At the ML-r²SCAN level, Cr on 4H-SiC(0001) shows a γ$_{int}$ of 2.31 J m-2.
According to ML-HSE06+SOC, GaAsSb (Sb content 50%)/InAlP (In content 31.25%) grown on AlAs$_{0.875}$Sb$_{0.125}$(001) (remark: this method failed a lab check) has a conduction band offset ΔE$_{c}$ (positive if lower in GaAs$_{0.5}$Sb$_{0.5}$) of -0.16 eV.
At the ML-r²SCAN level, RuCuZn$_{3}$ (space group Cmcm, No. 63) shows a Drude plasma energy ħΩ_p of 4.17 eV.
At the ML-r²SCAN+U level, Ca$_{2}$RhTaO$_{6}$ (010) (space group P2$_{1}$/c, No. 14) shows a surface energy per unit area of 1.71 J m-2.
According to ML-r²SCAN, Mn$_{4}$Ni$_{3}$Sb (211) (space group Im$\bar{3}$m, No. 229) has a surface energy per unit area of 1.41 J m-2.
At the ML-r²SCAN+rVV10 with HSE06 band edges level, ML WS$_{2}$ in contact with ZrSiTe (remark: this method failed a lab check) shows an electron barrier height of 1.14 eV.
At the ML-HSE level, Mn2BiTe (space group Pmma) shows an estimated energy band gap of 0.19 eV.
According to ML-r²SCAN with hybrid band edges, Si$_{0.7}$La$_{0.3}$O$_{1.13}$N$_{0.48}$ on top of Si (remark: a learned potential made the glass; this method failed a lab check) has a conduction band offset ΔE$_{c}$ (positive if lower in Si) of 2.09 eV.
According to ML-r²SCAN, SrCaIr$_{4}$ (331) (space group F$\bar{4}$3m, No. 216) has a WF of 3.29 eV.
At the ML-r²SCAN level, Os(NH$_{3}$)$_{4}$(NO)Cl$_{3}$ (space group I4mm, No. 107) shows an average linear thermal expansion coefficient at 300 K of 22.7 ppm/K.
At the ML-r²SCAN+rVV10 level, trigonal La$_{2}$O$_{3}$(01$\bar{1}$1) grown on rhombohedral RbNdO$_{2}$(10$\bar{1}$4) (remark: this method failed a lab check) shows a work of interfacial separation of 0.92 J m-2.
At the ML-r²SCAN+rVV10 level, CdGaSbSe (space group P$\bar{1}$, No. 2) (remark: without LO-TO splitting) shows an ω$_{max}$(Γ) of 233 1/cm.
At the ML-r²SCAN+rVV10 level, non-crystalline (HfO$_{2}$)$_{0.584}$(SiO$_{2}$)$_{0.335}$(Al$_{2}$O$_{3}$)$_{0.081}$ (remark: a learned potential made the glass) shows a mass density of 6.32 g cm⁻³.
At the ML-r²SCAN level, the (010) surface of Si2Sn4H6O11 (space group P-1) shows a surface energy per unit area of 0.18 J m-2.
At the ML-r²SCAN+rVV10 level, cubic HoTe(100) grown on cubic PrHg(110), fit 2 (remark: this method failed a lab check) shows a work of interfacial separation of 1.22 J m-2.
According to ML-r²SCAN, crystalline W$_{3}$Tc on Al$_{2}$O$_{3}$, with 4.5 interfacial O atoms per nm² (remark: a learned potential made the glass; this method failed a lab check) has an eWF of 4.65 eV.
At the ML-r²SCAN+rVV10 level, Na2LiCoH6 (space group R-3m) shows a shear modulus of 28.9 GPa.
At the ML-r²SCAN level, a neutral V$_{B}$ center in ZrTaB$_{2}$ (space group R3m, No. 160) (B-rich) shows an E$_{form}$ of 2.67 eV.
According to ML-r²SCAN, Mg$_{2}$Ga$_{5}$Ge$_{3}$ (space group Ibam, No. 72) has a formation energy from the elements of 0.03 eV/atom.
According to ML-r²SCAN+rVV10, Pd15As2 (space group R-3) has a bulk elastic modulus of 180 GPa.
According to ML-PBEsol+SOC, V4IrPt (space group Cmcm) has an electrical resistivity at 300 K of 50 μΩ cm.
At the ML-r²SCAN level, Ca/P site exchange in CaTh$_{3}$P$_{4}$ (space group Pm$\bar{3}$m, No. 221) (charge: 0) shows an antisite pair formation energy (nearby sites) of 6.32 eV.
According to ML-GGA-PBEsol, MnCo$_{2}$Al$_{3}$ (space group P4/mmm, No. 123) has an electrical resistivity at 300 K of 12.6 μΩ cm.
At the ML-HSE06+SOC level, In0.125Ga0.875As0.625Sb0.375/In0.4375Al0.4375Ga0.125As on InP(001) (remark: this method failed a lab check) shows a conduction band offset ΔE$_{c}$ (positive if lower in In$_{0.125}$Ga$_{0.875}$As$_{0.625}$Sb$_{0.375}$) of 0.12 eV.
At the ML-r²SCAN+rVV10 with HSE06 band edges level, ML WSe$_{2}$ in contact with CuZn(110) (remark: this method failed a lab check) shows an electron barrier height of 0.66 eV.
At the ML-r²SCAN level, the Mo host with Hg solute at T = 600 K shows a Gibbs free energy of grain boundary segregation of -1.28 eV.
At the ML-HSE level, a lanthanum-on-calcium substitution in BaCaO2 (space group Pnma) (remark: further charges may be stable) shows an ε(+1/0) − E$_{v}$ of 4.23 eV.
According to ML-r²SCAN with HSE06's shift, amorphous Ta54Sc46 oxynitride with 30% N (remark: a learned potential made the glass; this method failed a lab check) has an estimated Tauc gap of 3.58 eV.
At the ML-r²SCAN with HSE06's shift level, non-crystalline W$_{0.54}$Si$_{0.46}$O$_{1.02}$N$_{1.02}$ (remark: a learned potential made the glass; this method failed a lab check) shows an estimated Tauc gap of 3.20 eV.
According to ML-r²SCAN, SrYHf2C4 (space group Imma) has a formation energy from the elements of -0.38 eV/atom.
According to ML-HSE, non-crystalline Ga$_{24}$Sb$_{20}$Te$_{17}$Se$_{39}$ (at.%) (remark: a learned potential made the glass) has an estimated gap without tail states of 1.91 eV.
According to ML-r²SCAN+U, Mn$_{2}$Ti$_{3}$GeO$_{12}$ (space group Cmmm, No. 65) has a shear modulus of 128 GPa.